# Surrogate-model predictions for possibly hypothetical materials (not calculations)

At the ML-r2SCANh level, ScGeNbO6 [Pbca] (remark: without LO-TO splitting) shows a highest zone-center phonon of 859 cm⁻¹. At the ML-hybrid DFT (HSE06) level, SnSiB2As4O13 [P1, No. 1] (remark: without LO-TO splitting) shows a highest zone-center phonon of 1352 cm⁻¹. At the ML-r2SCAN+rVV10 level, TlSbS4 [C2/m, No. 12] (remark: without LO-TO splitting) shows a highest zone-center phonon of 363 cm⁻¹. At the ML-r2SCAN+rVV10 level, C4H4FeN8O2 [P2_1/c, No. 14] (remark: without LO-TO splitting) shows a highest zone-center phonon of 3329 cm⁻¹. According to ML-DFT (r2SCAN), SrPt2O4 [P-1] (remark: without LO-TO splitting) has a highest zone-center phonon of 662 cm⁻¹. At the ML-DFT (r2SCAN) level, ScAl3N4 [P6_3mc, No. 186] (remark: without LO-TO splitting) shows a highest zone-center phonon of 775 cm⁻¹. According to ML-DFT (r2SCAN), Ag2AlBTe4 [I-4, No. 82] (remark: without LO-TO splitting) has a highest zone-center phonon of 474 cm⁻¹. According to ML-r2SCAN+U, Co2O(PO4) [Pnma, No. 62] (remark: without LO-TO splitting) has a highest zone-center phonon of 1131 cm⁻¹. At the ML-r2SCAN+U level, AlCrS2(SH)2 [Pm, No. 6] (remark: without LO-TO splitting) shows a highest zone-center phonon of 2466 cm⁻¹. According to ML-DFT (r2SCAN), Cd2PCl2 [P2_1/c, No. 14] (remark: without LO-TO splitting) has a highest zone-center phonon of 454 cm⁻¹. At the ML-r2SCAN+rVV10 level, Cs3Rb4NaCu4P4 [P2_1, No. 4] (remark: without LO-TO splitting) shows a highest zone-center phonon of 394 cm⁻¹. At the ML-DFT (r2SCAN) level, Gd3Y5O12 [R-3, No. 148] (remark: without LO-TO splitting) shows a highest zone-center phonon of 596 cm⁻¹. According to ML-r2SCAN+rVV10, Zn2BaS3 [Fdd2] (remark: without LO-TO splitting) has a highest zone-center phonon of 362 cm⁻¹. According to ML-DFT (r2SCAN), RbLaP4O12 [P21] (remark: without LO-TO splitting) has a highest zone-center phonon of 1309 cm⁻¹. At the ML-DFT (r2SCAN) level, MgH2P2O7 [C2/c] (remark: without LO-TO splitting) shows a highest zone-center phonon of 3030 cm⁻¹. At the ML-DFT (r2SCAN) level, K2GeN2 [C2/m, No. 12] (remark: without LO-TO splitting) shows a highest zone-center phonon of 803 cm⁻¹.